Values estimated by a neural network for possibly hypothetical materials (not calculations).

ML-r2SCAN+rVV10 gives Hf₀.₆Zr₀.₃La₀.₁Ox glass (remark: a learned potential made the glass) a modulus of elasticity of 136 GPa.
ML-DFT (r2SCAN) gives ScHfAl (P63/mmc) (remark: without LO-TO splitting) a highest phonon wavenumber at q = 0 (without LO–TO splitting) of 298 cm-1.